Machine-learning estimates, not calculations

Calculations on Nb on Ga's site next to interstitial As in zinc-blende GaAs (F-43m) with ML-predicted HSE06 yield a complex binding energy (Nb_Ga× + As_i′ -> (Nb_Ga–As_i)′, isolated defects minus complex) of 1.07 eV.
With ML-HSE06, we obtain for migration of the tungsten interstitial in Si (silicon) (2+ charge state) a migration barrier of 1.72 eV.
Calculations on a pair made of a lithium interstitial and a hydrogen interstitial in bixbyite scandium oxide with ML-HSE06 (remark: shallow levels aren't counted) yield a (2+/0) level relative to the valence band maximum of 3.45 eV.
With ML-estimated HSE06, we obtain for Be on Ge's site next to In on Ge's site in zinc-blende SiGe (F-43m) (an ordered alloy) (remark: shallow levels aren't counted) a (−/2−) level relative to the valence band maximum of 0.21 eV.
Calculations on a pair made of a chlorine interstitial and platinum replacing silicon in 4H-silicon carbide with estimated HSE06 yield a complex binding energy (Pt_Si′′ + Cl_i• -> (Pt_Si–Cl_i)′, isolated defects minus complex) of 2.07 eV.
Calculations on a pair made of yttrium replacing hafnium and arsenic replacing hafnium in HfZrO4 (HZO) (Pc) (atomically ordered alloy) with ML-estimated HSE06 (remark: shallow levels aren't counted) yield a (+/0) level relative to the valence band maximum of 0.59 eV.
Calculations on a pair made of lutetium replacing silicon and hafnium replacing silicon in α-quartz silica with estimated HSE06 yield a complex binding energy (Fermi level at the conduction band minimum, isolated defects minus complex) of -0.15 eV.
With surrogate HSE06, we obtain for Ga on S's site next to a vacancy of S in 2H-MoS2 (P63/mmc) a complex binding energy (Ga_S′ + v_S× -> (Ga_S–v_S)′, isolated defects minus complex) of 0.83 eV.
With ML-predicted HSE06, we obtain for a pair made of a hydrogen interstitial and tellurium replacing oxygen in monoclinic hafnium oxide (P21/c) a complex binding energy (Te_O•••• + H_i• -> (Te_O–H_i)•••••, isolated defects minus complex) of -0.42 eV.
Calculations on a pair made of titanium replacing lanthanum and strontium replacing lanthanum in rhombohedral perovskite lanthanum aluminate with ML-predicted HSE06 (remark: shallow levels aren't counted) yield a (−/2−) level relative to the valence band maximum of 4.69 eV.
Calculations on S on O's site next to W on Ga's site in beta-Ga2O3 (C2/m) with ML-predicted HSE06 (remark: shallow levels aren't counted) yield a (5+/3+) level relative to the valence band maximum of 0.83 eV.
Calculations on a pair made of rhenium replacing zinc and carbon replacing zinc in ZnO (zinc oxide) with estimated HSE06 (remark: shallow levels aren't counted) yield a (5+/4+) level relative to the valence band maximum of 0.7 eV.
With ML-predicted r2SCAN, we obtain for diffusion of the Pt_Si-v_Si complex in NiSi (nickel monosilicide) (Pnma) (orthorhombic) a migration barrier of 1.91 eV.
Calculations on Ti migration by the interstitial mechanism in SnO2 (P42/mnm) (rutile, charge +2) with surrogate HSE06 yield a migration barrier of 1.15 eV.
Calculations on a pair made of a nitrogen self-interstitial and beryllium replacing gallium in GaN (gallium nitride) with estimated HSE06 yield a complex binding energy (Be_Ga′ + N_i• -> (Be_Ga–N_i)×, isolated defects minus complex) of 1.59 eV.
With ML-predicted HSE06, we obtain for a pair made of an oxygen self-interstitial and niobium replacing indium in bixbyite indium oxide (remark: shallow levels aren't counted) a (2+/0) level relative to the valence band maximum of 1.63 eV.
Calculations on C on B's site next to interstitial Co in BN (F-43m) with estimated HSE06 yield a complex binding energy (neutral defects, isolated defects minus complex) of 2.57 eV.
With surrogate r2SCAN, we obtain for migration of the sulfur interstitial in ZrSiO4 (zirconium silicate) (I41/amd) (zircon-type, 2- charge state) a migration barrier of 0.36 eV.
Calculations on Ga on Ce's site next to Y on Ce's site in ceria (CeO2) (Fm-3m) with ML-HSE06 (remark: shallow levels aren't counted) yield a (+/0) level's depth below the conduction band minimum of 2.78 eV.
Calculations on O on N's site next to Zr on Si's site in beta-Si3N4 (P63/m) with estimated HSE06 yield a complex binding energy (O_N′ + Zr_Si′′ -> (O_N–Zr_Si)′′′, isolated defects minus complex) of 1.49 eV.
With surrogate HSE06, we obtain for a pair made of magnesium replacing zirconium and arsenic replacing zirconium in monoclinic zirconia a complex binding energy (neutral defects, isolated defects minus complex) of 2.4 eV.
Calculations on P migration by the interstitial mechanism in WS2 (P63/mmc) (bulk 2H, charge 0) with ML-estimated HSE06 yield a migration barrier of 0.85 eV.
With ML-estimated HSE06, we obtain for a pair made of iron replacing aluminum and arsenic replacing nitrogen in AlN (aluminum nitride) (remark: shallow levels aren't counted) a (+/0) level relative to the valence band maximum of 1.86 eV.
Calculations on a pair made of phosphorus replacing oxygen and nitrogen replacing oxygen in alpha-tin monoxide with ML-estimated HSE06 yield a complex binding energy (N_O′ + P_O′ + h⁺ -> (N_O–P_O)′, isolated defects minus complex) of 0.27 eV.
Calculations on C on P's site next to F on P's site in zinc-blende InP (F-43m) with surrogate HSE06 yield a complex binding energy (neutral defects, isolated defects minus complex) of 1.46 eV.
Calculations on migration of the bismuth interstitial in GeO2 (germanium dioxide) (P3121) (α-quartz, 3+ charge state) with ML-r2SCAN yield a migration barrier of 0.83 eV.
With ML-estimated HSE06, we obtain for Mg on Ti's site next to Si on Ti's site in anatase TiO2 (I41/amd) (remark: shallow levels aren't counted) a (+/0) level relative to the valence band maximum of 0.83 eV.
With estimated HSE06, we obtain for a pair made of a cobalt interstitial and sodium replacing indium in CuAu-I ordered InGaAs2 (P-4m2) (atomically ordered alloy) (remark: shallow levels aren't counted) a (0/−) level relative to the valence band maximum of 0.49 eV.
With estimated HSE06, we obtain for a pair made of a nickel interstitial and zinc replacing aluminum in θ-alumina a complex binding energy (neutral defects, isolated defects minus complex) of 3.71 eV.
Calculations on migration of the molybdenum interstitial in Si2N2O (disilicon dinitride oxide) (Cmc21) (orthorhombic, 3+ charge state) with ML-r2SCAN yield a migration barrier of 1.07 eV.
With surrogate HSE06, we obtain for a pair made of substitutional iron and substitutional boron in C (carbon) (Fd-3m) (remark: shallow levels aren't counted) a (−/2−) level relative to the valence band maximum of 5.06 eV.
Calculations on Re migration by the vacancy mechanism in CaF2 (Fm-3m) (fluorite-type, on Ca's site, paired with a vacancy of Ca, charge -2) with ML-estimated r2SCAN yield a migration barrier of 2.47 eV.